Machine-learned estimates follow: all values approximate what the named method would give, and none is a calculation or measurement. Some random noise has been added.

Using ML-estimated HSE, we find that the trap binding energy (last interstitial only, all species neutral, positive if trapped) for α-Ge containing the Ni interstitial attached to a vacant site bordered by two N in substitutional positions is 2.1 eV.
The ML-estimated r²SCAN number for the segregation energy (minimum dopant energy over interface sites minus its energy within the semiconductor) of B at a site normally held by Ge at the interface between NiAs2 and Ge (100) (remark: an idealized interface) is -0.5 eV.
We consider Cu on Si's site next to Ru on Ge's site in zinc-blende SiGe (F-43m, an ordered alloy), for which the ML-estimated HSE E<sub>b</sub> for neutral defects (energy cost of separating the pair) is 0.7 eV.
The binding energy (positive if they attract) (between neutral defects) for strontium at a substitutional site paired with vanadium at a substitutional site in germanium, according to ML-estimated HSE, is 2.4 eV.
In ML-estimated HSE, the complex binding energy (sum of the two neutral formation energies minus that of the neutral pair) associated with a complex of La on the W sublattice and O on the S sublattice at nearest-neighbour separation in monolayer WS2 is about 1.4 eV.
For the interfacial segregation energy of one Cu atom in an interstitial position at the interface of Si (100) with an overlayer of Er5Si3 (Mn5Si3 type) (remark: an idealized interface), ML-estimated r²SCAN yields -2.2 eV.
For the Mo3Ge (A15)/Ge (111) interface with interstitial N (remark: an idealized interface), we find the ML-estimated r²SCAN segregation energy (energy change on moving the dopant from inside the semiconductor to its most stable interface site) to be -1.5 eV.
The ML-estimated r²SCAN result for the best-site segregation energy (interface minus semiconductor interior) of Zn on a host lattice site at the Sc2Pt/Si (111) interface (remark: an idealized interface) is -1.1 eV.
Within the ML-estimated HSE approximation, the pair binding energy for neutral pair from neutral constituents (positive means attraction) for the vacancy–tantalum complex (v(O)–Taᵢ) in cubic indium oxide takes the value about 0.0 eV.
Based on ML-estimated HSE, the E_bind for neutral pair from neutral constituents (energy released on pairing) for vanadium substituting for Zr adjacent to Pt substituting for Zr in O₄SiZr (I4₁/amd, #141) is estimated at 4.4 eV.
